1. TiHfTe2O2 (P-3m1, trigonal): ML-r2SCAN average linear thermal expansivity at T = 300 K 15.3 ppm/°C
2. non-crystalline SiO2–ZnO (75 mol% SiO2, 25 mol% ZnO): ML-r2SCAN (remark: a learned potential made the glass) total dielectric constant (electronic + ionic) 5.19
3. BiScO3/AgNbO3 heterojunction on a (001) BiSc0.75In0.25O3 substrate: an ML model of a dielectric-dependent hybrid with spin–orbit coupling (remark: this method failed a lab check) ΔEc (second layer relative to the first layer) -1.15 eV
4. tau-Co21Ti2B6: ML-r2SCAN room-temperature resistivity 51 μΩ-cm
5. CoNV4O12 (P3c1): ML-HSE06 predicted E_gap 2.21 eV
6. Nb3Au2 on top of Ge(110): ML-r2SCAN with HSE06 band edges (remark: this method failed a lab check) n-SBH 0.57 eV
7. Y12HIr2N14 (111) (Pnnm, orthorhombic): ML-r2SCAN surface energy 1.41 J/m²
8. Al6Nb2Ta (P6/mmm, hexagonal): ML-r2SCAN+rVV10 rigidity modulus 90 GPa
9. La2Ni3 on 3C-SiC(001): ML-r2SCAN with HSE06 band edges (remark: this method failed a lab check) n-SBH 0.53 eV
10. ZnRa2Sb2 (021) (Ibam, orthorhombic), from the bulk band edges: ML-HSE06 IP 3.18 eV
11. magnesium telluride (F-43m, cubic), Li dopant on a Mg site (Li_Mg), at the chemical potential limit most favorable to the defect: ML-r2SCAN+rVV10 with HSE06 band edges (remark: further charges may be stable) formation energy with the Fermi level at midgap 0.16 eV
12. LiXe3F12Sb (P2_1, monoclinic): ML-r2SCAN+rVV10 CBM effective mass 2.31 m₀